Estimated by a model fitted to DFT

* Si2N2O (Cmc21), boron substituting for silicon next to an oxygen atom occupying a nitrogen site: estimated HSE06 binding energy (positive if they attract) (B_Si(-1) + O_N(+1) → B_Si–O_N(0)) 2.36 eV
* wurtzite GaN, germanium replacing a gallium atom paired with silicon at a nitrogen site: ML-predicted HSE06 stabilization energy of the pair in Ge_Ga(+1) + Si_N(+1) → Ge_Ga–Si_N(+2) -0.09 eV
* 4H-SiC (P63mc), first-neighbour pair formed by the Zn_Si substitutional defect and N substituting for C: ML-predicted HSE06 energy gain upon N_C(+1) + Zn_Si(-1) → N_C–Zn_Si(0) 1.3 eV
* monoclinic HfO2, nearest-neighbour pair of substitutional La on the Hf site and one F atom in place of a host O atom: ML-predicted HSE06 association energy for F_O(+1) + La_Hf(+1) → F_O–La_Hf(+2) 0.18 eV
* InGaZnO4 (P2/m), Fe in place of one Zn atom beside Ag replacing an In atom, an ordered alloy: ML-estimated HSE06 reaction energy gain for Ag_In(-1) + Fe_Zn(+1) → Ag_In–Fe_Zn(0) 0.57 eV
* α-Al2O3 (R-3c), C on O's site next to Nb on Al's site: estimated HSE06 binding energy (positive if they attract) (C_O(0) + Nb_Al(+2) → C_O–Nb_Al(+2)) 0.9 eV
* wurtzite AlN, one Fe atom in place of a host Al atom and a single Si atom replacing Al on neighbouring sites: ML-estimated HSE06 charge-conserving binding energy for Fe_Al(-1) + Si_Al(+1) → Fe_Al–Si_Al(0) 0.7 eV
* zinc-blende GaSb, single Zn atom replacing Ga paired with the W-on-Ga substitution at nearest-neighbour distance: estimated HSE06 equilibrium binding energy at the conduction band's bottom 0.01 eV
* monoclinic ZrO2, V_Zr defect directly beside the Ga-on-O substitution: estimated HSE06 defect-pair binding energy for Ga_O(+5) + v_Zr(-2) → Ga_O–v_Zr(+3) 6.58 eV
* bixbyite In2O3, interstitial nickel beside hafnium at an indium site: surrogate HSE06 fixed-charge binding energy for Hf_In(+1) + Ni_i(+2) → Hf_In–Ni_i(+3) -0.85 eV
* fluorite CaF2, Be on Ca's site next to Mo on Ca's site: ML-predicted HSE06 binding energy associated with Be_Ca(-2) + Mo_Ca(-1) → Be_Ca–Mo_Ca(-3) 0.66 eV
* zinc-blende GaAs (F-43m), Lu on Ga's site next to interstitial Cu: ML-HSE06 binding energy of the neutral pair 0.2 eV
* antiferrodistortive SrTiO3, arsenic substituting for oxygen next to lithium on the strontium site: ML-estimated HSE06 binding energy (Fermi level at the host's own trapped hole's level) 1.76 eV
* β-Si3N4, C_N substitution next to interstitial Na: estimated HSE06 association energy for C_N(-1) + Na_i(-1) → C_N–Na_i(-2) -0.12 eV
* tungstenite (WS2) (P63/mmc), Nb at a W site next to a Ni_i interstitial: ML-predicted HSE06 binding energy for all-neutral constituents 1.25 eV
* alpha-Ge, nearest-neighbor pair of a H interstitial and interstitial Be: surrogate HSE06 pair binding energy at total charge +1 1.74 eV
* zinc-blende AlAs, Te occupying one As site next to P substituting for Al: estimated HSE06 binding energy of the neutral pair 0.68 eV
* hafnon, HfSiO4, complex of substitutional Ge on the Hf sublattice and P replacing a Si atom: surrogate HSE06 binding energy evaluated at the conduction band's bottom -1.4 eV
* MgO (Fm-3m), nearest-neighbour configuration of substitutional Cd on the Mg site and a vacancy left by a missing Mg atom: surrogate HSE06 binding energy for Cd_Mg(+1) + v_Mg(-1) → Cd_Mg–v_Mg(0) 1.18 eV
* hexagonal BN, nearest-neighbour pair of Zr at a site normally held by B and the H_i defect: ML-predicted HSE06 charge-conserving binding energy for Zr_B(+1) + H_i(+1) → Zr_B–H_i(+2) 0.11 eV
* CuAu-I ordered InGaAs2, In at a site normally held by As as a nearest neighbour of Hf at a site normally held by In, an ordered alloy: estimated HSE06 binding energy with the Fermi level at the conduction band's bottom 0.82 eV
* quartz (silicon(IV) oxide) (P3221), complex formed by substitutional Sn on the Si site and the vanadium interstitial: ML-HSE06 hybrid DFT binding energy (positive if they attract) (between neutral defects) 1.91 eV
* wurtzite ZnO, 1NN complex of the Sn_Zn substitutional defect with Ca substituting for Zn: ML-HSE06 binding energy of the complex formed via Ca_Zn(0) + Sn_Zn(+1) → Ca_Zn–Sn_Zn(+1) 0.03 eV
* hexagonal La2O3, Ni interstitial beside a Fe atom at an interstitial site: surrogate HSE06 binding energy of the pair in charge state +2 0.17 eV